# Output of a DFT surrogate for known or invented materials

Compound, Space group, Method, Predicted electronic band gap [eV]
CaAl3Zn2Co3O12, "P2, monoclinic", ML-r2SCAN+U, 2.17
potassium sodium cerium iodide KNa2CeI6, "R3, rhombohedral", ML-r2SCAN+U+rVV10, 2.07